Machine-learning estimates, not calculations

cubic SrSe(100) with a cubic AuZn(110) overlayer by ML-predicted r²SCAN+rVV10 (remark: this method failed a lab check: work of separation) -> ideal work of separation 0.8 J/m2
trigonal Ac<sub>2</sub>O<sub>3</sub>(01-11) with an orthorhombic WP<sub>2</sub>(021) overlayer by ML-predicted r²SCAN+rVV10 (remark: this method failed a lab check: work of separation) -> ideal work of separation 1.48 J/m2
tetragonal BaTiO<sub>3</sub>(100) with a rhombohedral CaUO<sub>4</sub>(01-12) overlayer by ML-predicted r²SCAN+rVV10 -> ideal work of separation 0.98 J/m2
cubic HfB<sub>12</sub>(110) with an orthorhombic Ru<sub>2</sub>Si(010) overlayer by ML-predicted r²SCAN+rVV10 -> ideal work of separation 4.89 J/m2
tetragonal Zr<sub>3</sub>GeO<sub>8</sub>(101) with a tetragonal LuVO<sub>4</sub>(100) overlayer by ML-predicted r²SCAN+rVV10 -> ideal work of separation 1.22 J/m2
tetragonal Ti<sub>5</sub>Si<sub>4</sub>(101) with a hexagonal NbSi<sub>2</sub>(10-10) overlayer by ML-predicted r²SCAN+rVV10 -> ideal work of separation 3.56 J/m2
cubic SrZrO<sub>3</sub>(100) with a tetragonal WSi<sub>2</sub>(001) overlayer by ML-predicted r²SCAN+rVV10 (remark: this method failed a lab check: work of separation) -> ideal work of separation 1.62 J/m2
rhombohedral B<sub>6</sub>O(01-12) with a tetragonal Pd<sub>4</sub>S(001) overlayer by ML-predicted r²SCAN+rVV10 (remark: this method failed a lab check: work of separation) -> ideal work of separation 3.6 J/m2
cubic Si(100) with a hexagonal TiB<sub>2</sub>(0001) overlayer by ML-predicted r²SCAN+rVV10 (remark: this method failed a lab check: work of separation) -> ideal work of separation 4.1 J/m2
Zn(0001) on BaF2(110) (fluorite structure) by ML-predicted r²SCAN+rVV10 (remark: this method failed a lab check: a work of adhesion's change between two substrates) -> ideal work of separation 0.41 J/m2
Fm-3m Rh2P(110) on P-3m1 La2O3(01-11) by ML-predicted r²SCAN+rVV10 (remark: this method failed a lab check: work of separation) -> ideal work of separation 1.02 J/m2
hexagonal K<sub>3</sub>Bi(0001) with a cubic ZrW<sub>2</sub>(110) overlayer by ML-predicted r²SCAN+rVV10 (remark: this method failed a lab check: work of separation) -> ideal work of separation 1.19 J/m2
hexagonal WSe<sub>2</sub>(0001) with an orthorhombic BaSi<sub>2</sub>O<sub>5</sub>(100) overlayer by ML-predicted r²SCAN+rVV10 -> ideal work of separation 0.26 J/m2
hexagonal TiB<sub>2</sub>(0001) with a cubic RuAl(100) overlayer by ML-predicted r²SCAN+rVV10 -> ideal work of separation 6.62 J/m2
orthorhombic Rh<sub>2</sub>O<sub>3</sub>(001) with a SiC(110) (F-43m) overlayer by ML-predicted r²SCAN+rVV10 -> ideal work of separation 3.86 J/m2
SiC(100) (F-43m) with a tetragonal WB(001) overlayer by ML-predicted r²SCAN+rVV10 (remark: this method failed a lab check: work of separation) -> ideal work of separation 5.54 J/m2